These calculated values have been blurred a little, so none is exact.

With the approximate r2SCAN+rVV10 with HSE06 band edges functional, the hole barrier from the film into the substrate for MoTe2(0001) [P63/mmc]/Cu2ZnSiS4(010) [Pmn21] works out to 0.0 eV.
System: GaN(110) [F-43m]/BaTiO3(110) [P4mm]; functional: approximate r2SCAN+rVV10 with HSE06 band edges; hole barrier from the film into the substrate: about 1.18 eV.
[approximate r2SCAN+rVV10 with HSE06 band edges] The hole barrier from the film into the substrate for R-3m CuAlO2(01-12) on P212121 BaGeO3(001) is 2.84 eV.
The approximate r2SCAN+rVV10 with HSE06 band edges result for the hole barrier from the film into the substrate of AgAlS2(110) [I-42d]/AuI(001) [P42/ncm] is -1.36 eV.
Using approximate r2SCAN+rVV10 with HSE06 band edges, we find that the hole barrier from the film into the substrate for BaSiO3(001) [P212121]/Bi2O2Se(112) [I4/mmm] is about -2.91 eV.
For a system consisting of LaSeF(10-10) [P63/mmc]/KNdS2(10-14) [R-3m] (remark: 4f levels left out), the approximate r2SCAN+rVV10 with HSE06 band edges hole barrier from the film into the substrate is 0.06 eV.
Modelling HfSe2(0001) [P-3m1]/MgF2(110) [P42/mnm] with approximate r2SCAN+rVV10 with HSE06 band edges, one finds that the hole barrier from the film into the substrate is about 6.1 eV.
The hole barrier from the film into the substrate obtained with approximate r2SCAN+rVV10 with HSE06 band edges for Li2Te(110) [Fm-3m]/BN(110) [F-43m] is about 3.18 eV.
The approximate r2SCAN+rVV10 with HSE06 band edges value of the hole barrier from the film into the substrate for LaAlO3(01-12) [R-3c]/Sr2TiO4(001) [I4/mmm] is -0.1 eV.
For R-3c Al2O3(0001) on R-3m RbNdS2(0001) (remark: 4f levels left out), the hole barrier from the film into the substrate expected from approximate r2SCAN+rVV10 with HSE06 band edges is -2.6 eV.
